Crystal  Space group  Case  Method  Remark  Result
In0.5Ga0.5As0.9375Sb0.0625/In0.25Al0.75As on GaAs(110)  -  -  ML-HSE06 with spin–orbit coupling  this method failed a lab check  VBO (In₀.₅Ga₀.₅As₀.₉₃₇₅Sb₀.₀₆₂₅ − In₀.₂₅Al₀.₇₅As) 0.62 eV
NaNi₄PaO₇  P6₃mc, no. 186  -  ML-DFT-r2SCAN  -  static εr 14.8
GeMo₂Te₅  R3m, no. 160  -  ML-r2SCAN+rVV10  -  shear modulus G 24.5 GPa
BaSrMgCdS₄O₁₆  P3̄, no. 147  Cd_O  ML-DFT-HSE06  further charges may be stable  (+1/0) thermodynamic transition level above the valence band edge 3.67 eV
amorphous As-S-Sc (29 at.% S and 18 at.% Sc, balance As)  -  -  ML-r2SCAN+rVV10  a learned potential made the glass  ρ 3.97 g/cm^3
AgCdAuS₂  Cmme, no. 67  -  ML-r2SCAN+rVV10  -  E_form -0.33 eV/atom
HfZrCoSi₄ (001)  Cmcm, no. 63  -  ML-DFT-r2SCAN  -  surface formation energy 1.91 J m⁻²
amorphous lanthanum scandium titanium oxide (La₀.₇Sc₀.₁₆Ti₀.₁₄O₁.₅₇)  -  -  ML-r2SCAN+rVV10  a learned potential made the glass  energy of formation from the elements -3.70 eV/atom
ScAl₃O₆ (010)  Cm, no. 8  -  ML-DFT-r2SCAN  -  E_vac − E_VBM 6.56 eV
amorphous lanthanum silicon magnesium gallium oxide (La₀.₄₂Si₀.₃₃Mg₀.₁₈Ga₀.₀₇O₁.₅₇₅)  -  -  ML-DFT-r2SCAN  a learned potential made the glass  form. energy -3.28 eV/atom
FrCl  Pm3̄m, no. 221  -  ML-r2SCAN+rVV10  -  electron band mass 0.33 m_0
La₂Se₂S  Cmc2₁, no. 36  F_S  ML-DD-RSH-CAM  further charges may be stable  (+1/0) thermodynamic transition level above the valence band edge 2.11 eV